Estimates, from a fitted model

The ML-estimated hardness H of Fe$_{0.61}$Au$_{0.39}$ (Fm$\bar{3}$m, no. 225) is of order 2.01 GPa.

Input parameters for BaTbTiFeO6: ML-estimated hardness H = 800 HV

Short answer: ML-estimated hardness H of IrO$_{12}$ is 1.63 GPa.